Learned estimates of DFT results for known or invented materials (not simulated directly)

Compound & Functional & Remark & Young's modulus [GPa] \\
\hline
amorphous Si23.1Ca6.8Hf3.6B2.5O64 & ML-r2SCAN+rVV10 & a learned potential made the glass & 68 \\
amorphous Si25.7Al8Y4.8B1.6O32.9N26.9 & ML-r2SCAN+rVV10 & a learned potential made the glass & 147 \\
amorphous nickel-molybdenum-phosphorus (46 at.% Ni, 6 at.% Mo and 48 at.% P) & ML-DFT (r2SCAN) & a learned potential made the glass; the modulus is about 15% above a fully relaxed glass's & 118 \\
amorphous germanium-selenium-sulfur (12 at.% Ge, 80 at.% Se and 8 at.% S) & ML-r2SCAN+rVV10 & a learned potential made the glass & 11.9 \\
amorphous Zr58Nb42 oxynitride with 10% N & ML-r2SCAN+rVV10 & a learned potential made the glass & 122 \\
amorphous Ba36Si33Hf31 oxynitride with 18% N & ML-r2SCAN+rVV10 & a learned potential made the glass & 73 \\
amorphous titanium-silicon-carbon (8 at.% Ti, 12 at.% Si and 80 at.% C, mass density 2.129 g cm⁻³) & ML-r2SCAN+rVV10 & a learned potential made the glass & 189 \\
a-Al0.55Si0.45O1.01N0.48 & ML-r2SCAN+rVV10 & a learned potential made the glass & 160 \\
amorphous molybdenum-silicon-boron-carbon (8 at.% Mo, 72 at.% Si, 15 at.% B and 5 at.% C) & ML-DFT (r2SCAN) & a learned potential made the glass; the modulus is about 15% above a fully relaxed glass's & 111 \\
a-Si0.77Mg0.17La0.06O1.42N0.25 & ML-r2SCAN+rVV10 & a learned potential made the glass & 95 \\
amorphous Si18Zr15.3O66.7 & ML-r2SCAN+rVV10 & a learned potential made the glass & 84 \\
amorphous iron-gallium-boron (48 at.% Fe, 16 at.% Ga and 36 at.% B) & ML-DFT (r2SCAN) & a learned potential made the glass; the modulus is about 15% above a fully relaxed glass's & 179 \\